Estimated by a model fitted to DFT

[ML-estimated r2SCAN+rVV10] Pt3Si (10-1) (C2/m) deposited on CuS2 (110) (Pa-3): work of separation = 1.7 J/m^2
[ML-estimated r2SCAN+rVV10] La2BiO2 (101) (I4/mmm) deposited on ScPd3 (100) (Pm-3m): work of separation = 2 J/m^2
[ML-estimated r2SCAN+rVV10] P63/mmc LiO(10-10) on I4/mmm Ba2PbO4(001): work of separation = 0.8 J/m^2
[ML-estimated r2SCAN+rVV10] PrPt2 (110) (Fd-3m) deposited on Ga2Se3 (010) (Cc) (remark: this method failed a lab check: work of separation): work of separation = 1.8 J/m^2
[ML-estimated r2SCAN+rVV10] Pr2O2S (0001) (P-3m1) deposited on Ag3PO4 (110) (P-43n): work of separation = 1 J/m^2
[ML-estimated r2SCAN+rVV10] LaMg3 (111) (Fm-3m) deposited on HoMg (110) (Pm-3m): work of separation = 1.7 J/m^2
[ML-estimated r2SCAN+rVV10] ScAl3 (111) (Pm-3m) deposited on NbP (101) (I41md): work of separation = 2.7 J/m^2
[ML-estimated r2SCAN+rVV10] As2Se3 (010) (P21/c) deposited on UO3 (110) (Pm-3m): work of separation = 0.4 J/m^2
[ML-estimated r2SCAN+rVV10] Mo2N (001) (I41/amd) deposited on CaHBr (001) (P4/nmm) (remark: this method failed a lab check: work of separation): work of separation = 0.4 J/m^2
[ML-estimated r2SCAN+rVV10] Cs2TeBr6 (100) (Fm-3m) deposited on BaCu2O2 (001) (I41/amd): work of separation = 0.4 J/m^2
[ML-estimated r2SCAN+rVV10] Si (100) (Fd-3m) deposited on MgH2 (100) (P42/mnm): work of separation = 1.1 J/m^2
[ML-estimated r2SCAN+rVV10] Immm Nb3B4(101) on P2/c ScTaO4(110) (remark: this method failed a lab check: work of separation): work of separation = 1.8 J/m^2
[ML-estimated r2SCAN+rVV10] I-43d Th3P4(110) on Fm-3m GeTe(100): work of separation = 1 J/m^2
[ML-estimated r2SCAN+rVV10] Ca2Sn (001) (Pnma) deposited on MnTe (10-12) (P63/mmc): work of separation = 1.2 J/m^2
[ML-estimated r2SCAN+rVV10] CuAu (101) (P4/mmm) deposited on ThS2 (100) (Pnma) (remark: this method failed a lab check: work of separation): work of separation = 0.9 J/m^2
[ML-estimated r2SCAN+rVV10] SrH2 (100) (Pnma) deposited on SrCaGe (100) (Pnma): work of separation = 0.5 J/m^2
[ML-estimated r2SCAN+rVV10] I4/mmm Na2HgO2(001) on Fm-3m LuN(100): work of separation = 2 J/m^2
[ML-estimated r2SCAN+rVV10] ThN (100) (Fm-3m) deposited on CaPtO3 (110) (Cmcm) (remark: this method failed a lab check: work of separation): work of separation = 5.1 J/m^2
[ML-estimated r2SCAN+rVV10] TiSb2 (112) (I4/mcm) deposited on Mo2GaC (0001) (P63/mmc): work of separation = 3.5 J/m^2
[ML-estimated r2SCAN+rVV10] R3c BiAlO3(11-20) on Immm Rb2PtS2(001): work of separation = 0.9 J/m^2
[ML-estimated r2SCAN+rVV10] Nb (110) (Im-3m) deposited on SrNb4O6 (001) (P4/mmm): work of separation = 2.1 J/m^2
[ML-estimated r2SCAN+rVV10] LaRh2 (111) (Fd-3m) deposited on GaPO4 (10-10) (P3121) (remark: this method failed a lab check: work of separation): work of separation = 1.6 J/m^2
[ML-estimated r2SCAN+rVV10] Pt (111) (Fm-3m) deposited on YIr2 (111) (Fd-3m): work of separation = 4.7 J/m^2
[ML-estimated r2SCAN+rVV10] Nb2B3 (010) (Cmcm) deposited on SiC (110) (F-43m) (remark: this method failed a lab check: work of separation): work of separation = 4.2 J/m^2